To the reader: each result here is what a machine-learned model estimates the named functional would give, not a calculation or measurement. Some random noise has been added.

For the pair dissociation energy (energy needed to split the neutral pair into isolated neutral defects) for an extra W atom on the monolayer as a nearest neighbour of a single Cl adatom in ML MoSe2, the estimated HSE value is about 2.2 eV.
Within the estimated HSE approximation, the binding energy (positive if they attract) (between neutral defects) for a pair made of substitutional phosphorus and an interstitial manganese atom (P_Ge–Mnᵢ) in diamond-cubic Ge (Fd3̄m) takes the value 0.4 eV.
Estimated HSE | interstitial Al next to interstitial Mo in tetragonal SrTiO3 (I4/mcm) | pairing energy for neutral pair from neutral constituents (positive if bound) | 1.30 eV
Estimated HSE | the Na-H pair (Na_{Ge}–H_{Ge}) in diamond-cubic germanium | association energy for neutral defects (positive = bound) | about 2.5 eV
According to estimated HSE, the pairing energy for neutral defects (energy cost of separating the pair) for Mg on B's site next to Sb on B's site in BN (F-43m) equals 5.00 eV.
Using estimated r2SCAN+rVV10, we find that the interfacial work of separation (both surfaces relaxed, impurity retained by the one that binds it more strongly) for the In(101)-on-Ni2Si(210) (Co2Si structure) interface carrying 2.4e14 atoms/cm² of P (remark: this method has passed no lab check, and failed one on pairs that react) is 1.55 J m⁻².
The estimated HSE binding energy (positive if they attract) (between neutral defects) for the As-Ni pair (As<sub>Si</sub>–Ni<sub>Si</sub>) in Si is about 1.7 eV.
Estimated r²SCAN energy of segregation (dopant at the optimal interface site minus dopant in the semiconductor) for the Cd/Si(111) heterointerface hosting one Cl atom in an interstitial position (remark: an idealized interface): -4.9 eV.
Q: What is the estimated HSE interstitial detachment energy (cost of moving the added interstitial far from the cluster, all species neutral) for the defect in diamond-cubic Ge (Fd-3m) made by adding the Cr interstitial to a vacant site bordered by three Sn in substitutional positions? A: 1.9 eV.
Estimated relaxed work of separation (impurity left on the energetically preferred surface) for a layer of Au(001) on a substrate of WO3(001) (monoclinic tungsten trioxide structure) with 1.08 ML of B sandwiched between them (remark: this method failed a lab check: a work of adhesion's change between two substrates) (estimated r2SCAN+rVV10): 1.2 J m⁻².
Note on a S_Ge-Hf_Ge pair in diamond-cubic germanium (Fd-3m, no. 227): binding energy (positive if they attract) (between neutral defects) with estimated HSE is about 2.4 eV.
The binding energy Eb (neutral defects, energy cost of separating the pair) that estimated HSE assigns to the Ge vacancy complexed with Pt substituting for Ge in zinc-blende SiGe (an ordered alloy) is about 1.71 eV.
Within the estimated r²SCAN approximation, the relaxed separation work (lower of the values for leaving the impurity on the film or on the substrate) for In(101) on N-terminated Ta2N(-12-11) (ε-Fe2N structure) with F at a dose of 6.9e14 cm^-2 where the two meet (remark: not checked against measurements) takes the value about 0.22 J m⁻².
